Estimated by a model fitted to DFT

compound & method & remark & ideal work of separation [J/m^2] \\
\hline
PrH2(111)/SnF3(111) junction & ML-estimated r²SCAN+rVV10 & this method failed a lab check: work of separation & 1.35 \\
HfMo2(111)/CeO2(110) junction & ML-estimated r²SCAN+rVV10 & this method failed a lab check: work of separation & 2.6 \\
K(110)/VB(101) interface & ML-estimated r²SCAN+rVV10 & this method has passed no lab check, and failed one on pairs that react & 1.17 \\
Nb4N5(100)/AlO2H(100) junction & ML-estimated r²SCAN+rVV10 & this method failed a lab check: work of separation & 1.08 \\
ThRh3(100)/PbBrF(001) junction & ML-estimated r²SCAN+rVV10 & this method failed a lab check: work of separation & 1.15 \\
P-31m Ta2N(11-2-1) on Pmn21 WTe2(001) & ML-estimated r²SCAN+rVV10 & - & 1.22 \\
Cu2S(101)/SnO(001) junction & ML-estimated r²SCAN+rVV10 & - & 0.58 \\
Na(100)/NaInSe2(10-14) junction & ML-estimated r²SCAN+rVV10 & this method failed a lab check: work of separation & 0.69 \\
YbSi2(11-21)/Nb2B3(010) junction & ML-estimated r²SCAN+rVV10 & - & 3.41 \\
PbS(110)/Ba2PbO4(001) junction & ML-estimated r²SCAN+rVV10 & - & 0.6 \\
P6/mmm YB2(11-20) on Fm-3m Ag(111) & ML-estimated r²SCAN+rVV10 & - & 1.94 \\
P42/nmc ZrO2(001) on R-3m Sb2Te3(0001) & ML-estimated r²SCAN+rVV10 & - & 0.35 \\
MoP(10-11)/Y5Si3(10-10) junction & ML-estimated r²SCAN+rVV10 & - & 3.48 \\
Pmc21 ScAlN2(100) [wurtzite (11-20)] on Pnnm FeP2(001) & ML-estimated r²SCAN+rVV10 & - & 2.73 \\
NiAl(110)/NbGa3(112) junction & ML-estimated r²SCAN+rVV10 & - & 2.73 \\
P63mc ZnS(0001)B on I41/a CaWO4(112) & ML-estimated r²SCAN+rVV10 & - & 0.56 \\